A fitted model's guesses.

When the (0001) surface of NiPt2Sn6 (P-3m1, #164) is calculated with ML-RPBE, the energy of carbon adsorption with the revised Perdew–Burke–Ernzerhof (RPBE) functional is 4.6 eV.

We ran ML-BEEF-vdW, on RPBE's structures on the (112) surface of NiIrSi4 (I4_1/amd, #141) and found that its adsorption energy ΔE_H calculated with the BEEF-vdW functional is -0.1 eV.

We ran an ML model of the study of adsorption in HSE06 (starting from r2SCAN+rVV10's structures) on the (100) surface of MgBeTe2 (Pna2_1, #33) and found that its HSE06 adsorption energy of CO is -0.6 eV.

When the (110) surface of GdAl2 (I4/mmm, #139) is calculated with ML-r²SCAN, the ΔE_H* (r2SCAN) is -0.5 eV.

When the (001) surface of Ba2Nb5O9 (P4/mmm, #123) is calculated with ML-BEEF-vdW, on RPBE's structures, the BEEF-vdW adsorption energy of CO is -1.0 eV.

When the (251) surface of Ta4Ti6Mn2Si7C4 (Ibam, #72) is calculated with ML-RPBE, the energy of nitrogen adsorption with the revised Perdew–Burke–Ernzerhof (RPBE) functional is -1.4 eV.

When the (001) surface of Be2Fe3Ag7Hg2 (P4/mmm, #123) is calculated with ML-RPBE, the energy of nitrogen adsorption with the revised Perdew–Burke–Ernzerhof (RPBE) functional is 2.3 eV.

We ran ML-r²SCAN on the (201) surface of Sm2Ir2Tl (P4/mbm, #127) and found that its ΔE_N* (r2SCAN) is -0.7 eV.

When the (10-14) surface of Ta2Ti2V2Ni3Ir3 (R-3m, #166) is calculated with an ML model of the study of adsorption in HSE06 (starting from r2SCAN's structures), the adsorption energy E_ads of H at the HSE06 level is -1.0 eV.

We ran ML-RPBE on the (011) surface of MgCrTiS4 (Imma) and found that its RPBE-calculated adsorption energy E_ads for CO is -0.6 eV.

We ran an ML model of the study of adsorption in HSE06 (starting from r2SCAN+rVV10's structures) on the (10-1) surface of FeInTa6 (C2/m, #12) and found that its adsorption energy E_ads of S at the HSE06 level is -3.3 eV.

When the (10-12) surface of Cr2Li3Si (P6_3/mmc, #194) is calculated with ML-r²SCAN, the ΔE_O* (r2SCAN) is -2.4 eV.

When the (010) surface of La4Mg3O10 (Cmce, #64) is calculated with ML-r²SCAN, the ΔE_ads(OH) at the r²SCAN level is 0.7 eV.

When the (111) surface of CuIn3Si2 (P2/m, #10) is calculated with ML-r²SCAN, the ΔE_ads(CO) at the r²SCAN level is -0.5 eV.

We ran an ML model of the study of adsorption in HSE06+D4 (starting from r2SCAN's structures) on the (100) surface of HfTi3O (Pm-3m, #221) and found that its energy change on hydrogen adsorption using the HSE06 hybrid functional with Grimme's D4 dispersion is -1.1 eV.

When the (10-11) surface of Y2Co17H3 (R-3m, #166) is calculated with ML-RPBE, the energy of oxygen adsorption with the revised Perdew–Burke–Ernzerhof (RPBE) functional is -1.0 eV.